ML estimates for materials that may not exist:

When oxygen on the nitrogen site (ON) in tetragonal CaHfN2 in P4/nmm is calculated with ML-r2SCAN with HSE06 band edges (remark: further charges may be stable), the transition level above valence band (+1/0) is 2.38 eV.
We ran ML-DFT-r2SCAN on tetragonal HfMoO5 in P4/nmm and found that its electronic permittivity is 3.84.
When Pbam Ru5Si3(010) on Pn-3m SiC2N4(100) is calculated with ML-r2SCAN+rVV10 with HSE06 band edges (remark: this method failed a lab check), the electron barrier is 3.35 eV.
When K-doped Au at 600 K is calculated with ML-DFT-r2SCAN, the free energy of segregation to grain boundaries is -0.96 eV.
When tetragonal SrHo2Al2O7 in I4/mmm is calculated with ML-DFT-r2SCAN, the hole mass is 1.48 m_e.
We ran ML-HSE06 + spin-orbit coupling on the In0.375Ga0.625As–In0.4375Al0.5625As0.5P0.5 heterointerface, pseudomorphic on InP(001) (remark: this method failed a lab check) and found that its electron barrier from the first layer into the second is 0.72 eV.
We ran ML-DFT-r2SCAN on La2ZrCo2Au in R-3 and found that its formation energy is -0.21 eV per atom.
When amorphous Ti50Si50 oxynitride with 11% N is calculated with ML-DFT-r2SCAN (remark: a learned potential made the glass), the formation energy is -2.71 eV/atom.